Estimates for ideal, clean interfaces

At the ML-r2SCAN+rVV10 level, HoHg (100) covered by Mo$_2$B (001) shows a work of separation of 3.58 J/m².

At the ML-r2SCAN+rVV10 level, Rh (100) covered by Nb$_2$C (100) shows a work of separation of 4.47 J/m².

According to ML-r2SCAN+rVV10, P63/mmc Ti(0001) on P63/mmc Dy(10-10) has a work of separation of 2.82 J/m².

At the ML-r2SCAN+rVV10 level, Sr (111)/MoN (0001) (δ-MoN structure) (remark: this method has passed no lab check, and failed one on pairs that react) shows a work of separation of 2.76 J/m².

At the ML-r2SCAN+rVV10 level, ThOS (001) covered by NaYS$_2$ (0001) shows a work of separation of 0.3 J/m².

According to ML-r2SCAN+rVV10, V$_3$B$_2$ (110) covered by Ti$_5$Si$_3$ (10$\bar{1}$0) has a work of separation of 5.96 J/m².

At the ML-r2SCAN+rVV10 level, KTaO$_3$ (100) covered by SrO$_2$ (001) shows a work of separation of 0.37 J/m².

At the ML-r2SCAN+rVV10 level, Si (110) covered by ZrRh$_3$ (110) (remark: this method failed a lab check: work of separation) shows a work of separation of 4.87 J/m².

At the ML-r2SCAN+rVV10 level, P63/mcm Ti5Si3(10-10) on P63/mmc Tc(10-10) shows a work of separation of 4.79 J/m².

At the ML-r2SCAN+rVV10 level, YNi$_2$ (110) covered by Pd$_5$B$_2$ (100) shows a work of separation of 3.57 J/m².

According to ML-r2SCAN+rVV10, Pm-3m TmMg(100) on R-3m Bi(01-12) has a work of separation of 2.04 J/m².

According to ML-r2SCAN+rVV10, NiMnSb (110) covered by Mo$_3$B$_2$ (201) has a work of separation of 3.41 J/m².

At the ML-r2SCAN+rVV10 level, InGaO$_3$ (10$\bar{1}$2) covered by TiSi$_2$ (001) [Cmcm] (remark: this method failed a lab check: work of separation) shows a work of separation of 2.07 J/m².

According to ML-r2SCAN+rVV10, Gd$_3$BiO$_3$ (100) covered by GaAs (110) has a work of separation of 1.16 J/m².

At the ML-r2SCAN+rVV10 level, SeO$_2$ (100) covered by Bi$_2$SiO$_5$ (110) shows a work of separation of 0.43 J/m².

At the ML-r2SCAN+rVV10 level, Li$_2$Te (111) covered by Nd (0001) (remark: this method failed a lab check: work of separation) shows a work of separation of 0.73 J/m².

According to ML-r2SCAN+rVV10, Tc (0001) covered by ThTe (110) has a work of separation of 2.94 J/m².

According to ML-r2SCAN+rVV10, HgCdTe$_2$ (100) [zincblende (110)] covered by RuSb$_2$ (110) has a work of separation of 0.54 J/m².

According to ML-r2SCAN+rVV10, Immm K2PtS2(001) on Pnma SrCaSn(100) has a work of separation of 0.74 J/m².

At the ML-r2SCAN+rVV10 level, Pd(111) on LaGaO3(100) (orthorhombic perovskite structure) (remark: this method failed a lab check: a work of adhesion's change between two substrates) shows a work of separation of 1.42 J/m².

According to ML-r2SCAN+rVV10, Pt$_3$Sn (111)/MgB$_2$ (10$\bar{1}$1) (aluminium diboride structure) (remark: this method has passed no lab check, and failed one on pairs that react) has a work of separation of 2.88 J/m².

At the ML-r2SCAN+rVV10 level, Fm-3m HfC(100) on Fm-3m PbTe(100) (remark: this method failed a lab check: work of separation) shows a work of separation of 0.78 J/m².

At the ML-r2SCAN+rVV10 level, BiOBr (001) covered by Ti$_2$AlN (0001) (remark: this method failed a lab check: work of separation) shows a work of separation of 1.56 J/m².

At the ML-r2SCAN+rVV10 level, NiSi (001) covered by PtTe (0001) shows a work of separation of 1.15 J/m².